Learned estimates of DFT results for real and hypothetical materials

We ran ML-r2SCAN on amorphous Fe66B20Ni14 (remark: a learned potential made the glass) and found that its density is 7.52 g/cm³. We ran ML-r2SCAN+rVV10 on a neutral S vacancy in ScBiS3 (#62) (S-rich conditions) and found that its formation energy is 2.24 eV. We ran ML-r2SCAN+rVV10 with HSE06 band edges on F-43m BAs(110) on Pmc21 AlGaN2(100) [wurtzite (11-20)] and found that its valence offset (film less substrate) is 2.43 eV. When Ta and Sn on each other's sites in Os2SnTa4Sc (#119) (charge: 0) is calculated with ML-r2SCAN, the energy to exchange two nearby atoms is 0.04 eV. We ran ML-r2SCAN on Pd3In11AlSr3 (#63) and found that its plasma frequency is 3.68 eV. When NaTa2Sb2AuS10 (#160) is calculated with ML-r2SCAN+rVV10, the formation energy is -0.64 eV per atom. We ran ML-HSE06 on SrNa2SiSe4 (I222) and found that its electronic permittivity is 4.65. When BiAg5Y6 (#71) is calculated with ML-r2SCAN+rVV10, the estimated band gap is 0.00 eV. When amorphous Si45Al36Ti19 oxynitride with 18% N is calculated with ML-r2SCAN (remark: a learned potential made the glass), the formation energy is -2.63 eV/atom. When AgMg4Y (#189) is calculated with ML-r2SCAN, the shear modulus is 20.3 GPa. When amorphous Co73Zr15Fe7B5 is calculated with ML-r2SCAN (remark: a learned potential made the glass; the modulus is about 15% above a fully relaxed glass's), the Young's modulus is 139 GPa. We ran ML-r2SCAN with hybrid band edges on an a-Al0.9Tb0.1O1.5 gate dielectric on Si (remark: a learned potential made the glass; this method failed a lab check; 4f levels left out) and found that its electron barrier is 1.61 eV. We ran ML-r2SCAN+rVV10 on Pnma CaSnO3(100) covered by F-43m ZnS(110) (remark: this method failed a lab check) and found that its work of separation is 1.21 J/m². We ran ML-r2SCAN on amorphous Y36Ca27Mg22Ti15 (remark: a learned potential made the glass) and found that its density is 3.02 g/cm³. When the (010) facet of Zr15GeO32 (#1) is calculated with ML-r2SCAN, the surface energy is 1.43 J/m². We ran ML-r2SCAN on CaAuZn2 (#123) and found that its estimated band gap is 0.00 eV. We ran ML-r2SCAN on the (011) facet of ZnRuTm (#74) and found that its surface energy is 1.62 J/m². We ran ML-HSE06 on BiAgOF2 (#63) and found that its estimated band gap is 3.11 eV. We ran ML-r2SCAN+rVV10 on the (110) facet of SnTlK3S4 (#218) and found that its ionization potential is 4.34 eV. When TlTi2O4(OH) in bilayer form is calculated with ML-r2SCAN+rVV10 (remark: this method failed a lab check), the work of separation is 0.473 J/m². When P63/mcm Sc5Si3(10-11) on P-3m1 PtSe2(0001) is calculated with ML-r2SCAN+rVV10 (remark: this method failed a lab check), the work of separation is 1.85 J/m². We ran ML-r2SCAN with HSE06 band edges on the Zr2Ni/O-terminated diamond(100) metal-semiconductor junction (remark: this method failed a lab check) and found that its electron barrier is 3.09 eV. We ran ML-r2SCAN+rVV10 with HSE06 band edges on the PdBi2/1L BiOI junction (remark: this method failed a lab check) and found that its electron barrier is -0.48 eV. When a dilute Ru solute in bcc Ta is calculated with ML-r2SCAN, the heat of solution from its element is -1.34 eV.